Estimates only: a machine-learned model predicted what each named method would give, and no value below is a calculation or measurement. Some random noise has been added.

Our surrogate r²SCAN estimate of the solute segregation energy (energy with the dopant at its preferred interface site less that with it in the semiconductor) for a single B atom replacing Si where Mo₃Ge (A15) meets Si(111) (remark: an idealized interface) is about -0.6 eV.
Within the surrogate r²SCAN approximation, the interface segregation energy for substitutional Sb on the Si site at the buried interface of Er₅Si₃ (Mn5Si3 type)-covered Si(111) (remark: an idealized interface) takes the value -2.2 eV.
With surrogate HSE, the pairing energy for neutral pair from neutral constituents (positive if bound) for the Mg-Nb pair (Mg_Si–Nb_i) in 3C-silicon carbide (F-43m, cubic) is 3.2 eV.
Turning to the Au(001)/PtCoO₂(011̄2) interface after the addition of P at a coverage of 1.10 ML (remark: not checked against measurements), the surrogate r²SCAN relaxed separation work (lower of the values for leaving the impurity on the film or on the substrate) amounts to about 1.3 J/m^2.
With exchange and correlation described by surrogate r²SCAN, the interfacial work of separation for an interface holding a sheet density of 2.1e14 Ti atoms per cm² between Mo(110) and LaScO₃(001) (remark: not checked against measurements) is 1.3 J/m^2.
The surrogate HSE prediction for the binding energy (positive if they attract) (between neutral defects) of Y on Si's site next to interstitial Cr in zinc-blende SiGe (F-43m, an ordered alloy) is about 2.19 eV.
With exchange and correlation described by surrogate r2SCAN+rVV10, the work of separation after relaxation for a film of Au(111) on NbC(110) with N at an areal density of 4.0 nm^-2 at the interface (remark: this method has passed no lab check, and failed one on pairs that react) is about 1.6 J/m^2.
The separation energy per unit area (after relaxation, impurity kept on the side that minimizes the energy) for the Fe(110)/NiGe(011) junction incorporating 1.9e14 atoms/cm² of S (remark: this method has passed no lab check, and failed one on pairs that react), according to surrogate r2SCAN+rVV10, is 2.5 J/m^2.
Checked the surrogate HSE binding energy (positive if they attract) (between neutral defects) for the (Hf$_{\mathrm{i}}$ + Pd$_{\mathrm{In}}$) complex in CuAu-type As$_{2}$GaIn (an ordered alloy) and got about 1.9 eV.
Within surrogate r²SCAN, the dopant segregation energy (best interface site relative to the semiconductor interior, negative if the interface is preferred) for the P_Si substitutional defect located at the SiGe(110)/LaSn₃ boundary (remark: an idealized interface) comes to -1.5 eV.
The surrogate HSE functional places the binding energy (positive if they attract) (between neutral defects) for the complex formed by Co in an interstitial position and C at the Mo position in molybdenite (molybdenum disulfide) (P63/mmc, No. 194) at about 3.60 eV.
Using surrogate HSE, we find that the E_bind (neutral pair from neutral constituents, positive if bound) for Zn(Mg)–S(O) in MgO is 1.06 eV.
For a film of Tl(0001) on Si₂N₂O(110) with 9.9e14 N atoms per square centimetre at the interface (remark: this method failed its lab check), the relaxed interfacial work of separation at the surrogate r2SCAN+rVV10 level of theory is 0.5 J/m^2.
Evaluating the relaxed work of adhesion for the Cd(0001)/B-terminated Ta₂B(001) boundary decorated with N impurities at 1.0e15 cm⁻² (remark: this method has passed no lab check, and failed one on pairs that react) with surrogate r2SCAN+rVV10 gives 0.91 J/m^2.
Surrogate r²SCAN | one Sb atom in place of a host Si atom in the interfacial region of Pt₃Sn (relaxed from COD 1523555)/Si(001) (remark: an idealized interface) | interfacial segregation energy | about -1.27 eV
Modelling a single Mn interstitial where Pt₂Sn₃ meets Si(110) (remark: an idealized interface) with surrogate r²SCAN, one finds that the best-site segregation energy is -1.32 eV.
